Estimated by a model fitted to DFT

Task: estimate the ML-HSE06 result for the F interstitial immediately neighbouring one N atom in place of a host O atom in zincite (ZnO) (remark: shallow levels aren't counted).
Answer: energy of the +1/0 transition above the valence band top 1.25 eV

Q: What does surrogate HSE06 give for Ca on Hf's site next to P on Hf's site in monoclinic HfO2 (P21/c)?
A: The charge-conserving binding energy for Ca_Hf(0) + P_Hf(+1) → Ca_Hf–P_Hf(+1) is 1.07 eV.

Q: What does estimated HSE06 give for the C_O-Ni_i pair in θ-Al2O3?
A: The binding energy for E_F pinned at the valence band's top is -3.7 eV.

Q: What does ML-estimated HSE06 give for the Mo_La substitutional defect with substitutional Mo on the La site as its nearest neighbour in hexagonal La2O3?
A: The pair binding energy at total charge +3 is 0.39 eV.

Task: estimate the ML-estimated HSE06 result for a nearest-neighbor pair of magnesium on the gallium site and carbon replacing an arsenic atom in CuAu-I ordered InGaAs2 (P-4m2) (an ordered alloy).
Answer: binding energy at E_F = the valence band's top 0.04 eV

Q: What does ML-HSE06 give for one Na atom in an interstitial position next to one Mn atom in an interstitial position in germanium (remark: shallow levels aren't counted)?
A: The transition level above valence band (+2/+1) is 0.39 eV.

Task: estimate the ML-predicted HSE06 result for the 1NN complex of Li on the Si sublattice with the O interstitial in diamond cubic Si (remark: shallow levels aren't counted).
Answer: position of the 0/-1 level above the VBM 0.53 eV

Q: What does estimated HSE06 give for Cu on Zn's site next to In on Zn's site in zinc-blende ZnS?
A: The binding energy for E_F pinned at mid-gap is 0.51 eV.

Q: What does estimated HSE06 give for Fe on Si's site next to I on C's site in 4H-SiC (remark: shallow levels aren't counted)?
A: The transition level for 0/-1 relative to the VBM is 2.93 eV.

Task: estimate the ML-HSE06 result for the interstitial Ge atom in charge state +2 in BeO (P63mc) (wurtzite).
Answer: migration enthalpy 1.31 eV

Task: estimate the ML-estimated HSE06 result for substitutional Ta on the Ga site directly beside I at a site normally held by As in zinc-blende GaAs.
Answer: binding energy of the complex formed via I_As(0) + Ta_Ga(0) → I_As–Ta_Ga(0) 0.65 eV

Task: estimate the ML-HSE06 result for Nb replacing a W atom paired with substitutional P on the W sublattice in 2H-WS2 (P63/mmc).
Answer: binding energy (positive if they attract) (Nb_W(-1) + P_W(0) + h⁺ → Nb_W–P_W(0)) 0.1 eV

Q: What does ML-predicted HSE06 give for Mn on Al's site next to Se on N's site in wurtzite AlN?
A: The energy gain upon Mn_Al(+1) + Se_N(+1) → Mn_Al–Se_N(+2) is 0.15 eV.

Task: estimate the ML-HSE06 result for a complex of Mg substituting for Zr and the Li_i defect at nearest-neighbour separation in Hf0.5Zr0.5O2 in hafnia's polar orthorhombic form, with Hf and Zr in alternate (001) planes.
Answer: neutral-state association energy 4.84 eV

Task: estimate the surrogate HSE06 result for a vacancy of O next to interstitial Cu in β-Ga2O3.
Answer: fixed-charge binding energy (q = +3) -0.21 eV

Task: estimate the ML-HSE06 result for phosphorus incorporated on the germanium sublattice adjacent to vanadium incorporated on the germanium sublattice in zinc-blende Si₀.₅Ge₀.₅ (F-43m) (ordered alloy structure) (remark: shallow levels aren't counted).
Answer: (2+/0) thermodynamic transition level above the valence band edge 0.2 eV

Task: estimate the surrogate HSE06 result for Mg replacing a Ge atom next to an extra, interstitial Cl atom in α-quartz GeO2.
Answer: energy released by the reaction Mg_Ge(-2) + Cl_i(-1) → Mg_Ge–Cl_i(-3) -0.31 eV

Task: estimate the estimated HSE06 result for a vacant Ga site next to Y substituting for Ga in crystalline InGaZnO4, with Ga and Zn ordered in rows.
Answer: neutral binding energy 0.7 eV

Task: estimate the surrogate HSE06 result for interstitially diffusing Te in the +6 charge state in HfSiO4 (zircon-type).
Answer: migration barrier 2.71 eV

Task: estimate the ML-hybrid DFT (HSE06) result for interstitial Cr next to interstitial vanadium (V, which isn't a vacancy) in MgO (Fm-3m).
Answer: binding energy Eb (isolated defects minus complex) for EF = Ev + Eg/2 -0.26 eV

Q: What does ML-predicted HSE06 give for migration of interstitial W in CdTe (F-43m) (zinc-blende, charge 0)?
A: The hopping barrier for long-range diffusion is 1.06 eV.

Q: What does estimated HSE06 give for O at an interstitial site with the Ca-on-Zr substitution as its nearest neighbour in monoclinic ZrO2 (P21/c)?
A: The binding energy (positive if they attract) (Fermi level at the conduction band's bottom) is -0.32 eV.

Q: What does surrogate r2SCAN give for Pt on Si moving with a neighbouring V_Si in fluorite-type CoSi2?
A: The long-range migration barrier is 1.97 eV.

Task: estimate the estimated HSE06 result for F on O's site next to interstitial Cu in orthorhombic Si2N2O.
Answer: neutral binding energy 3.8 eV

Q: What does ML-HSE06 give for nitrogen on the oxygen site beside iron in place of one silicon atom in α-quartz SiO2 (P3221) (remark: shallow levels aren't counted)?
A: The position of the 0/-1 level above the VBM is 3.33 eV.

Task: estimate the ML-HSE06 result for Fe on In's site next to Sr on In's site in bixbyite In2O3.
Answer: binding energy associated with Fe_In(+1) + Sr_In(0) → Fe_In–Sr_In(+1) 0.62 eV

Task: estimate the estimated r2SCAN result for P interstitial with charge -1 in AlAs (zinc-blende).
Answer: migration barrier 0.93 eV

Task: estimate the estimated HSE06 result for substitutional Ta on the Mo sublattice beside Cu on the Mo site in bulk 2H-MoS2.
Answer: Fermi-level-dependent binding energy at mid-gap -0.27 eV

Q: What does surrogate HSE06 give for one Sn atom in place of a host Ga atom as a nearest neighbour of Na at an interstitial site in wurtzite GaN (P63mc)?
A: The binding energy of the pair in charge state +2 is -0.45 eV.

Task: estimate the ML-predicted HSE06 result for Zn in place of one Ga atom beside Si in place of one P atom in zinc-blende GaP (remark: shallow levels aren't counted).
Answer: 0/-1 ionization level above the VBM 0.16 eV

Q: What does ML-estimated r2SCAN give for the interstitial N atom in charge state +1 in YF3 (Pnma) (orthorhombic)?
A: The rate-limiting migration barrier is 0.86 eV.

Q: What does ML-HSE06 give for As interstitial carrying total charge +1 in LiTaO3 (R3c) (rhombohedral)?
A: The migration enthalpy is 0.99 eV.